Learned estimates of DFT results for materials that may not exist.

Within ML-DFT (r2SCAN), Sr2Zn12In2Ni5W (space group R-3m) is found to have a plasma frequency ωp of 3.1 eV.
Within ML-DFT (r2SCAN), Nb2Fe5GaB2 (space group #127) is found to have a plasma frequency ωp of 2.0 eV.
ZrTaTi15In6Sb7 (space group #51) was studied in ML-DFT (r2SCAN), where its plasma frequency ωp equals 2.0 eV.
BaCa2Co6As4P2 (space group #63) was studied in ML-DFT (r2SCAN), where its plasma frequency ωp equals 2.8 eV.
Within ML-DFT (r2SCAN), In2Ta2O5 (space group #12) is found to have a plasma frequency ωp of 3.2 eV.
Mn5AsTe5 (space group C2/m) was studied in ML-DFT (r2SCAN), where its plasma frequency ωp equals 3.0 eV.
La3NiPt2Sn3 (space group #189) was studied in ML-DFT (r2SCAN), where its plasma frequency ωp equals 2.4 eV.
Within ML-DFT (r2SCAN), MoMg4Zn5 (space group #123) is found to have a plasma frequency ωp of 5.5 eV.
Within ML-DFT (r2SCAN), Sc2B5Zn2 (space group #127) is found to have a plasma frequency ωp of 3.5 eV.
LaPt3P2 (space group #12) was studied in ML-DFT (r2SCAN), where its plasma frequency ωp equals 2.5 eV.
Fe2Pt6B (space group #225) was studied in ML-DFT (r2SCAN), where its plasma frequency ωp equals 2.9 eV.
Within ML-DFT (r2SCAN), Sc4Al2GaNi3 (space group #160) is found to have a plasma frequency ωp of 2.9 eV.
Within ML-DFT (r2SCAN), Na2Ba3Pd (space group Cmmm) is found to have a plasma frequency ωp of 2.5 eV.
Within ML-r²SCAN, from the Fermi surface, ScRh3Zn2 (space group P-3m1) is found to have an average plasma frequency of 5.0 eV.
Tb2Au2In (space group #127) was studied in ML-DFT (r2SCAN), where its plasma frequency ωp equals 4.0 eV.
Within ML-DFT (r2SCAN), RuPd4Al5 (space group P4/mmm) is found to have a plasma frequency ωp of 5.9 eV.
Ba2Ag3Te5 (space group P-4m2) was studied in ML-DFT (r2SCAN), where its plasma frequency ωp equals 3.4 eV.
Within ML-r²SCAN+U, Sr3Fe2ZrGa9 (space group P-3m1) is found to have a plasma frequency ωp of 2.0 eV.
Within ML-DFT (r2SCAN), Ca2Sr2RhGe2 (space group #12) is found to have a plasma frequency ωp of 2.2 eV.
ScZrNi2Si2 (space group #187) was studied in ML-DFT (r2SCAN), where its plasma frequency ωp equals 3.7 eV.
Y3Zr4 (space group #176) was studied in ML-DFT (r2SCAN), where its plasma frequency ωp equals 2.1 eV.
Tb2IrZn (space group #11) was studied in ML-DFT (r2SCAN), where its intraband plasma energy at the r2SCAN level equals 3.6 eV.
Within ML-DFT (r2SCAN), MgNi4P2 (space group #166) is found to have a plasma frequency ωp of 4.5 eV.
Within ML-DFT (r2SCAN), NiRhGe2 (space group #11) is found to have a plasma frequency ωp of 3.9 eV.